Machine-learning estimates, not calculations

Within ML-predicted r²SCAN+rVV10, cubic Laves phase NdPt₂(100) grown on tetragonal LaCuOSe(102) (remark: this method failed a lab check: work of separation) is found to have a work of separation of 1.7 J/m².
orthorhombic YSi(010) grown on hexagonal YCu₅(0001) was studied in ML-predicted r²SCAN+rVV10, where its work of separation equals 2.5 J/m².
Within ML-predicted r²SCAN+rVV10, tetragonal CuAu(001) grown on cubic SrMg(100) is found to have a work of separation of 2.7 J/m².
anti-ThCr2Si2-type La₂BiO₂(101) grown on hexagonal ZnO(101̄0) was studied in ML-predicted r²SCAN+rVV10 (remark: this method failed a lab check: work of separation), where its work of separation equals 1.2 J/m².
tetragonal Mo₂B(101) grown on tetragonal Pd₄Se(110) was studied in ML-predicted r²SCAN+rVV10, where its work of separation equals 4.7 J/m².
cubic BP(110) grown on cubic ScPdSb(110) was studied in ML-predicted r²SCAN+rVV10, where its work of separation equals 1.9 J/m².
Within ML-predicted r²SCAN+rVV10, hexagonal WC(112̄0) grown on rutile IrO₂(100) is found to have a work of separation of 3.9 J/m².
Within ML-predicted r²SCAN+rVV10, cubic Ti₂C(100) grown on monoclinic CuAl(001) is found to have a work of separation of 3 J/m².
Fm-3m ThGe(100) on Pa-3 PdAs2(100) was studied in ML-predicted r²SCAN+rVV10, where its work of separation equals 2 J/m².
Within ML-predicted r²SCAN+rVV10, F-43m ZnS(100) on I4/mcm Ba3SiO5(001) is found to have a work of separation of 1.2 J/m².
Within ML-predicted r²SCAN+rVV10, cubic V₃Si(100) grown on eulytite-type Bi₄Ge₃O₁₂(100) (remark: this method failed a lab check: work of separation) is found to have a work of separation of 2.6 J/m².
Ta(110) on a CrB-structured NbB(111) substrate was studied in ML-predicted r²SCAN+rVV10 (remark: this method has passed no lab check, and failed one on pairs that react), where its work of separation equals 5 J/m².